ML-r²SCAN predicts that a-Fe–Y (88 at.% Fe and 12 at.% Y) (remark: a learned potential made the glass) has a ΔEf of 0.1 eV atom⁻¹. ML-r2SCAN+rVV10 with HSE06 band edges predicts that the orthorhombic ThS2(011)/cubic CsCl(110) interface has a valence band step from the substrate to the film of 2.0 eV. ML-r²SCAN predicts that rhombohedral B2HfNi2PdW32 (space group R3) has an estimated VBM–CBM gap of 0.0 eV. ML-r2SCAN+rVV10 gives the tetragonal Cu2CdSiTe4(001)/orthorhombic BiVO4(001) interface (remark: this method failed a lab check) a work of separation of 0.4 J/m2.